Machine-learning estimates (not simulated directly).

ML-r2SCAN+U+rVV10 run on F8Fe2Ni (C2) finished: shear modulus G = 39 GPa
ML-r2SCAN meta-GGA run on Ir3MnZr2 (R-3m), (0001) slab finished: E_surf = 2.5 J/m²
ML-HSE06 on a learned potential's paths run on O4ScTa (P2/c), O diffusion via vacancies, ion charge: -2, path: the easiest finished: activation barrier for hopping = 1.2 eV
ML-HSE06 hybrid DFT run on Ba2CaSiSnO6 (C2/m), (111) surface, from the bulk band edges finished: ionization energy = 4.1 eV
ML-r2SCAN meta-GGA run on LaSbSe (P4/nmm), (110) slab finished: work function φ = 3.7 eV
ML-DD-RSH-CAM run on Ca3Si2O6(OH)2·2H2O (Cc) finished: predicted energy gap = 9.1 eV
ML-HSE06 hybrid DFT run on glassy As0.22Sb0.14Te0.64 (remark: a learned potential made the glass) finished: predicted E_gap (excl. tail states) = 1.2 eV
ML-r2SCANh run on YCuSnSe2S (Cmcm) finished: optical dielectric constant = 10